{"compound": "LaH₂ on ZnS(110)", "method": "ML-r2SCAN", "interface energy [J/m²]": -1.57}
{"compound": "SmAgS2", "space_group": "P21/c", "system": "at 300 K", "method": "ML-r2SCAN", "isotopically pure lattice thermal conductivity [W/(m K)]": 1.19}
{"compound": "InₓAl₁₋ₓAs (x = 0.4375)/GaAs₁₋ₓSbₓ (x = 0.875) heterojunction, strained to GaSb (001)", "method": "ML-HSE06 + spin-orbit coupling", "remark": "this method failed a lab check", "electron barrier from the first layer into the second [eV]": 0.08}
{"compound": "CuHg₂MgTe₄", "space_group": "I-4", "system": "(101) surface plane", "method": "ML-r2SCAN", "surface energy [J/m²]": 0.28}
{"compound": "amorphous SiO2/HfO2 with an oxide layer of 75% Ga and 25% Ce", "method": "ML-r2SCAN", "remark": "a learned potential made the glass; this method failed a lab check; the HfO2 is largely crystalline", "threshold shift [V]": -0.109}
{"compound": "monolayer MoTe2 on VS2", "method": "ML-r2SCAN+rVV10 with HSE06 band edges", "remark": "this method failed a lab check", "electron barrier [eV]": 1.30}
{"compound": "B₂PrSi₂", "space_group": "P4/nmm", "system": "(103) surface plane", "method": "ML-r2SCAN", "work function [eV]": 3.87}
{"compound": "Ag₃In₄SnSr₂", "space_group": "P-4m2", "method": "ML-r2SCAN, quasi-harmonic to first order", "mean linear thermal expansion at 300 K by r2SCAN [10⁻⁶/K]": 18.3}
{"compound": "AlAs₄CdGa₃Te", "space_group": "P2₁/c", "method": "ML-r2SCAN", "electron effective mass [electron masses]": 0.083}
{"compound": "MgSr2BeO4", "space_group": "I-42m", "method": "ML-r2SCAN, quasi-harmonic to first order", "mean linear thermal expansion at 300 K by r2SCAN [10⁻⁶/K]": 11.2}
{"compound": "Hf₅S₂", "space_group": "C2/c", "method": "ML-r2SCAN+rVV10", "formation energy [eV per atom]": -0.91}
{"compound": "CaNb₂O₆", "space_group": "P-31m", "system": "(0001) surface plane", "method": "ML-r2SCAN", "surface energy [J/m²]": 0.79}
{"compound": "Zn(0001)/monolayer PtSe₂ contact", "method": "ML-r2SCAN+rVV10 with HSE06 band edges", "remark": "this method failed a lab check", "electron barrier [eV]": 0.61}
{"compound": "Ir₂N", "space_group": "P-3m1", "system": "(10-11) surface plane", "method": "an ML model of the study of adsorption in HSE06 (starting from r2SCAN's structures)", "adsorption energy of O by HSE06 [eV]": 0.79}
{"compound": "Ti₃C₂Cl₂/monolayer MoSi₂N₄ contact", "method": "ML-r2SCAN+rVV10", "unrelaxed work of separation [J/m²]": 0.29}
{"compound": "Al4Cu", "space_group": "I4/mmm", "method": "ML-PBEsol", "estimated band gap [eV]": 0.00}
{"compound": "BaGaTaO5", "space_group": "C2/c", "system": "Ba and Ta on each other's sites, charge: 0", "method": "ML-r2SCAN", "energy to exchange two nearby atoms [eV]": 5.61}
{"compound": "BOScZr₂", "space_group": "P4/mmm", "method": "ML-r2SCAN", "plasma frequency [eV]": 3.42}
{"compound": "B₂₀Li₃Nb₃O₄", "space_group": "Imm2", "method": "ML-r2SCAN, quasi-harmonic to first order", "mean linear thermal expansion at 300 K by r2SCAN [10⁻⁶/K]": 6.0}
{"compound": "F₇FeSn", "space_group": "R3m", "system": "at 300 K", "method": "ML-r2SCAN+U", "isotopically pure lattice thermal conductivity [W/(m K)]": 3.01}
{"compound": "amorphous Hf82Te18 oxynitride with 30% N", "method": "ML-r2SCAN+rVV10", "remark": "a learned potential made the glass", "density [g/cm³]": 8.96}
{"compound": "amorphous Hf80Al20 oxynitride with 34% N", "method": "ML-r2SCAN+rVV10", "remark": "a learned potential made the glass", "Young's modulus [GPa]": 165}
{"compound": "a-Ga₆Ge₁₀S₈₄ (at.%)", "method": "ML-r2SCAN+D3", "remark": "a learned potential made the glass", "formation energy [eV/atom]": -0.11}
{"compound": "CuNi₃Rh", "space_group": "P2₁/m", "system": "Ni and Rh on each other's sites, charge: 0", "method": "ML-r2SCAN", "energy to exchange two nearby atoms [eV]": -0.18}
{"compound": "α2-Ti₃Al(10-10)/cubic HfO₂(110)", "method": "ML-r2SCAN+rVV10 with HSE06 band edges", "remark": "this method failed a lab check", "electron barrier [eV]": 1.03}
{"compound": "Ag₂FeKO₃", "space_group": "Pnma", "system": "(110) surface plane, from the bulk band edges", "method": "ML-HSE06", "ionization energy [eV]": 4.99}
{"compound": "AlO3", "space_group": "C2/m", "system": "(20-1) surface, from the bulk band edges", "method": "ML-HSE06", "ionization energy [eV]": 8.51}
{"compound": "Bi₂CCrO₈", "space_group": "Cmmm", "method": "ML-r2SCAN", "remark": "without LO-TO splitting", "highest zone-center phonon [cm⁻¹]": 1138}
{"compound": "hexagonal Pm(0001)/rhombohedral Bi₂Te₂Se(0001)", "method": "ML-r2SCAN+rVV10 with HSE06 band edges", "remark": "this method failed a lab check; 4f levels left out", "electron barrier [eV]": -0.64}
{"compound": "Au₂Ga₂In₂Mg₇Sn", "space_group": "P1", "method": "ML-r2SCAN", "formation energy [eV per atom]": -0.25}
{"compound": "HfMo₂ on diamond(110)", "method": "ML-r2SCAN", "interface energy [J/m²]": 3.55}
{"compound": "Br₆Lu₃Tb", "space_group": "P2/m", "method": "ML-r2SCAN", "electronic permittivity by r2SCAN": 6.51}